Estimates from a network trained on simulations for materials that may not exist:

1. Co4Cr3Fe in P4/mmm: ML-r²SCAN plasma frequency 3.15 eV
2. dysprosium titanium boride DyTiB4 in P6/mmm: ML-r²SCAN plasma energy in r2SCAN 5.12 eV
3. AlPt4Ge2Si in P6/mmm: ML-r²SCAN plasma frequency 5.67 eV
4. tantalum aluminum cobalt boride Ta3Al3Co3B11 in I4mm: ML-r²SCAN, from the Fermi surface mean plasma frequency 2.88 eV
5. Ru3IrTe8 in P2/m: ML-r²SCAN plasma frequency 2.43 eV
6. samarium rhenium boride Sm2ReB6 in F-43m: ML-r²SCAN plasma frequency 2.08 eV
7. intermetallic Nb2W9Zn in P4/mmm: ML-r²SCAN plasma frequency 4.48 eV
8. intermetallic SrMgIr in Pnma: ML-r²SCAN plasma frequency 3.14 eV
9. Y5Sb4Te in Immm: ML-r²SCAN+rVV10, from the Fermi surface mean plasma frequency 3.15 eV
10. Au6Rh5TlAl9La11 in P-62m: ML-r²SCAN, from the Fermi surface mean plasma frequency 2.45 eV
11. CaGd2In9Ir3 in I4mm: ML-r²SCAN plasma frequency 3.09 eV
12. CeSb2 in Cmce: ML-r²SCAN plasma frequency 2.39 eV